Estimates for ideal, clean interfaces

crystal  theory  work of separation [J/m²]
orthorhombic Ru$_{4}$Si$_{3}$(001) with a bcc Nb(100) overlayer  ML-predicted r2SCAN+rVV10  4.6
hexagonal NbSi$_{2}$(10$\bar{1}$0) with a cubic MgAg(110) overlayer  ML-predicted r2SCAN+rVV10  2.2